copper aluminum oxide (CuAl₂O₄) in Pnna | ML-r2SCAN+U | me*: 8.4 mₑ
CuSe₂Cl in P2₁/c | ML-r2SCAN+rVV10 | me*: 0.89 mₑ
cesium strontium fluoride (CsSrF₅) in Imma | ML-r2SCAN | me*: 8.9 mₑ
FeSbTeO₆ in P3̄1c | ML-r2SCAN | me*: 3.4 mₑ